Neural-network predictions for possibly hypothetical materials (not simulated directly)

- Ca(SCN)2 (space group C2/c), O on N's site: ML-HSE06 hybrid DFT (remark: further charges may be stable) transition level above valence band (+1/0) 2.42 eV
- AgCuCdSiSe4 (space group I-4), Fe on Cu's site: ML-HSE06 hybrid DFT (remark: further charges may be stable) transition level above valence band (+1/0) 1.17 eV
- PbMg38O39 (space group I4/m), Pb_{O}: ML-r²SCAN with HSE06 band edges (remark: further charges may be stable) transition level above valence band (+1/0) 2.33 eV
- HfTa2O7 (space group Pna21), Cr_{Ta}: ML-r²SCAN with HSE06 band edges (remark: further charges may be stable) transition level above valence band (+1/0) 1.42 eV
- Ba2Pb3O8 (space group C2/m), Pb_{Ba}: ML-DD-RSH-CAM (remark: further charges may be stable) transition level above valence band (+1/0) 2.01 eV
- Y2Ge3N4 (space group P21), H_{i}: ML-r²SCAN with HSE06 band edges (remark: further charges may be stable) transition level above valence band (+1/0) 0.95 eV
- Ba2Tl4Zn2SnSe8 (space group P-1), interstitial Ba: ML-DD-RSH-CAM (remark: further charges may be stable) transition level above valence band (+1/0) 1.64 eV
- TeSe2 (space group R-3m), H_{i}: ML-HSE06 hybrid DFT (remark: further charges may be stable) transition level above valence band (+1/0) 0.37 eV
- Rb2Se (space group P3121), Ca on Rb's site: ML-r²SCAN+rVV10 with HSE06 band edges (remark: further charges may be stable) transition level above valence band (+1/0) 2.48 eV
- Pb₃ZrTi₂O₉ (space group Pmm2), Ho substituting for Pb: ML-r²SCAN with HSE06 band edges (remark: further charges may be stable; 4f levels left out) transition level above valence band (+1/0) 2.93 eV
- In4Ga3N7 (space group P31), In vacancy: ML-HSE06 hybrid DFT (remark: further charges may be stable) transition level above valence band (+1/0) 1.19 eV
- Na2NiMnO4 (space group P2/m), Mg_{Na}: ML-DD-RSH-CAM (remark: further charges may be stable) transition level above valence band (+1/0) 2.66 eV
- Be2Sn2As3P (space group C2), Sb on Sn's site: ML-r²SCAN with HSE06 band edges (remark: further charges may be stable) transition level above valence band (+1/0) 1.01 eV
- BaMn2AsP (space group I4mm), V_{P}: ML-HSE06 hybrid DFT (remark: further charges may be stable) transition level above valence band (+1/0) 1.01 eV
- Zr3SnO8 (space group Fdd2), Nb on Zr's site: ML-HSE06 hybrid DFT (remark: further charges may be stable) transition level above valence band (+1/0) 3.82 eV
- Na7YS5 (space group I4/mmm), Na_{i}: ML-HSE06 hybrid DFT (remark: further charges may be stable) transition level above valence band (+1/0) 3.25 eV
- CuAlCaSe3 (space group Cmcm), Al_{Cu}: ML-HSE06 hybrid DFT (remark: further charges may be stable) transition level above valence band (+1/0) 1.40 eV
- gittinsite (CaZrSi2O7), N_{Si}: ML-r²SCAN with HSE06 band edges (remark: further charges may be stable) transition level above valence band (+1/0) 2.64 eV
- Hf3Ni4Bi4 (space group I-42m), Pb_{Bi}: ML-HSE06 hybrid DFT (remark: further charges may be stable) transition level above valence band (+1/0) 0.04 eV
- Ba2SrAs4 (space group Fdd2), Sn_{As}: ML-HSE06 hybrid DFT (remark: further charges may be stable) transition level above valence band (+1/0) 0.24 eV
- Ca2TiSnSi2O10 (space group P-1), La on Ca's site: ML-HSE06 hybrid DFT (remark: further charges may be stable) transition level above valence band (+1/0) 3.92 eV
- GdCu3O3 (space group Pnna), V_{O}: ML-DD-RSH-CAM (remark: further charges may be stable) transition level above valence band (+1/0) 1.20 eV
- MgZnBi4Se8 (space group C2/m), Mn_{Zn}: ML-HSE06 hybrid DFT (remark: further charges may be stable) transition level above valence band (+1/0) 0.15 eV
- LiGaGe2As4 (space group I-42m), V_{Li}: ML-HSE06 hybrid DFT (remark: further charges may be stable) transition level above valence band (+1/0) 0.09 eV